# Approximate values from a learned model (not first-principles results)

ML-r2SCAN+rVV10 predicts that Fm$\bar{3}$m Ag(111) with a Pm$\bar{3}$n Mo$_3$Ga(111) overlayer (remark: this method failed a lab check) has an ideal work of separation of 2.9 J/m2.
ML-r2SCAN+rVV10 predicts that P4/nmm LiOH(001) with a P2$_1$/c XeF$_4$(10$\bar{2}$) overlayer (remark: this method failed a lab check) has an ideal work of separation of 0.2 J/m2.
ML-r2SCAN+rVV10 predicts that P2$_1$ Te$_2$O$_5$(100) with a Cmce BaB$_2$Se$_6$(001) overlayer (remark: this method failed a lab check) has an ideal work of separation of 0.6 J/m2.
ML-r2SCAN+rVV10 gives Fd-3m MgAl2O4(100) on P-31m BaSb2O6(10-12) (remark: this method failed a lab check) an ideal work of separation of 2.3 J/m2.